Estimates, from a fitted model

Columns: ML-estimated C11 [GPa]; ML-estimated Debye temperature [K]; ML-estimated atomic volume [Å³/atom]
Fe<sub>0.34</sub>Ni<sub>0.66</sub> = 245 451 11.3
DyCl (space group Pm-3m) = 84 209 26
Rh0.9Yb0.1S1.95 (space group Pa-3) = 216 360 15.8
InNa<sub>9</sub>P<sub>4</sub> = 49.2 313 25
MgO<sub>9</sub>Pb<sub>3</sub>Se<sub>2</sub> = 101 266 14.9
Ce<sub>2</sub>F<sub>2</sub>Si (space group P-3m1) = 132 300 21
MgBCu2 = 196 423 11.9
AlS (space group P-6m2) = 128 322 21
Co<sub>3.81</sub>Fe<sub>0.19</sub>Nb<sub>2</sub>O<sub>9</sub> (space group P-3c1) = 258 451 10.9
Er<sub>2</sub>O<sub>19</sub>P<sub>3</sub>Si<sub>2</sub>Y<sub>3</sub> = 278 533 11.7
NiYb = 117 202 18.9
Ho<sub>2</sub>O<sub>7</sub>Zr<sub>2</sub> (space group Fd-3m) = 315 514 13.1
Mn<sub>2.8</sub>Ta<sub>0.2</sub>Si = 256 485 12.2
ClLiO<sub>3</sub> = 52 352 12.7
Pr3Mg3Sb5Pd6 = 142 234 22
Au<sub>3</sub>Er<sub>2</sub>Ni<sub>3</sub>Sn<sub>2</sub> = 172 236 17.7